Estimates, from a fitted model

Columns: ML-estimated band-gap energy [electronvolts]; ML-estimated room-temperature thermal conductivity [W/(cm K)]; ML-estimated atomic volume [Å³]
SSbAs 1.05 0.014 24.2
Li0.04Na0.96H 5.31 0.049 14.16
Hg7.1Pd0.4As4Cl6 1.84 0.0054 25.4
Cs0.25K0.75InSn2S6 2.26 0.011 26.1
Ca0.03Zn0.97S 3.61 0.09 20.0
NdMgSb0.9As0.1O 1.52 0.029 21.4
SiHg4O6 2.61 0.019 14.51
As2GeS6Y 2.13 0.013 23.0